# Estimates from a network trained on simulations for known or invented materials

Compound  Symmetry  Method  Remark  Result
amorphous Si86La9Ta5 oxide  -  ML-HSE06  a learned potential made the glass  estimated energy gap including band tails 5.8 eV
Y2AlWO6  P21/c  ML-r²SCAN+U  without LO-TO splitting  ω$_{max}$(Γ) 709 cm-1